Surrogate-model predictions

SiC [F-43m], Co on interstitial sites [0], 3C / estimated r2SCAN / long-range migration barrier: 1.84 eV